Neural-network predictions for possibly hypothetical materials (not calculations).

With ML-r²SCAN, we obtain for Sr3Ag3In8 (Immm) a formation energy of -0.41 eV/atom. With ML-r2SCANh, we obtain for hexagonal GeSi6C7 (P63) a formation energy of -0.22 eV/atom. With ML-r2SCAN+rVV10, we obtain for rhombohedral FrPd2S3 (R-3m) a formation energy of -0.76 eV/atom. Calculations on cubic CdAu2O4 (P-43m) with ML-r²SCAN yield a formation energy of -0.42 eV/atom. Calculations on Cu2CdSiTe2Se2 (Fmm2) with ML-r2SCAN+rVV10 yield a formation energy of -0.30 eV/atom. With ML-r²SCAN, we obtain for YTaV3Te5 (P2/m) a formation energy of -0.72 eV/atom. Calculations on LiP3O4Cl2 (Amm2) with ML-r2SCAN+rVV10 yield a formation energy of -1.68 eV/atom. Calculations on YBTe3 (R-3c) with ML-HSE06 yield a formation energy of -0.71 eV/atom. Calculations on monoclinic Tl3Mg2NpS6 (C2/m) with ML-r²SCAN yield a formation energy of -1.18 eV/atom. Calculations on monoclinic CrGeSe (P21/c) with ML-r²SCAN yield a formation energy of -0.30 eV/atom. With ML-r²SCAN, we obtain for orthorhombic PtRuO4 (Cmmm) a formation energy of -0.90 eV/atom. With ML-r²SCAN, we obtain for La2Au5Zn3 (Ibam) a formation energy of -0.63 eV/atom.